Estimated by a model fitted to DFT

Formula	Functional	Remark	Work of separation [J/m²]
film of cubic VH2 (110) on hexagonal CaIn2P2 (10-10)	ML-estimated r2SCAN+rVV10	this method failed a lab check: work of separation	0.89